## Al0.875Ga0.125As0.375Sb0.625/InAs0.25P0.75 on InP(001)
ML-HSE06 with spin–orbit coupling results
remark: this method failed a lab check
barrier height for holes going from Al0.875Ga0.125As0.375Sb0.625 to InAs0.25P0.75: 0.5 eV

## AlP0.0625As0.9375/In0.1875Ga0.8125As0.25P0.75, strained to GaAs0.375Sb0.625 (001)
ML-HSE06 with spin–orbit coupling results
remark: this method failed a lab check
barrier height for holes going from AlAs0.9375P0.0625 to In0.1875Ga0.8125As0.25P0.75: -0.4 eV

## Zn0.875Cd0.125O/Al0.75In0.25N, strained to Al0.375Ga0.625N (0001)
ML-HSE06 with spin–orbit coupling results
remark: this method failed a lab check
barrier height for holes going from Cd0.125Zn0.875O to In0.25Al0.75N: 0.4 eV

## GaAs/Al0.5In0.5As, strained to GaSb (110)
ML-HSE06 with spin–orbit coupling results
remark: this method failed a lab check
barrier height for holes going from GaAs to In0.5Al0.5As: 0.4 eV

## Sn0.0625Ge0.9375/In0.25Al0.75As0.1875P0.8125, strained to Ge (110)
ML-HSE06 with spin–orbit coupling results
remark: this method failed a lab check
barrier height for holes going from Ge0.9375Sn0.0625 to In0.25Al0.75As0.1875P0.8125: 1.5 eV

## Ga0.4375In0.5625As/In0.625Ga0.375As0.1875P0.8125, strained to GaSb (001)
ML-HSE06 with spin–orbit coupling results
remark: this method failed a lab check
barrier height for holes going from In0.5625Ga0.4375As to In0.625Ga0.375As0.1875P0.8125: 0.2 eV

## ZnSe/Al0.25In0.75P, strained to InP (001)
ML-HSE06 with spin–orbit coupling results
remark: this method failed a lab check
barrier height for holes going from ZnSe to In0.75Al0.25P: -0.2 eV

## InP0.875Sb0.125/In0.75Al0.25As on InP(110)
ML-HSE06 with spin–orbit coupling results
remark: this method failed a lab check
barrier height for holes going from InP0.875Sb0.125 to In0.75Al0.25As: 0.0 eV